Machine-learning estimates, not calculations

* monoclinic HfO2 in P21/c, Li on Hf's site next to Si on Hf's site: ML-predicted HSE06 binding energy (positive if they attract) (between neutral defects) 1.25 eV
* wurtzite GaN in P63mc, complex of substitutional strontium on the gallium sublattice and a lithium interstitial: surrogate HSE06 binding energy (positive if they attract) (Sr_Ga(-1) + Li_i(+1) → Sr_Ga–Li_i(0)) 0.66 eV
* β-Ga2O3, substitutional C on the O sublattice next to Te at an O site: estimated HSE06 energy gain upon C_O(0) + Te_O(0) → C_O–Te_O(0) 1 eV
* crystalline InGaZnO4, with Ga and Zn ordered in rows, complex of Si replacing a Ga atom and the O vacancy: estimated HSE06 binding energy of the +1 complex -0.43 eV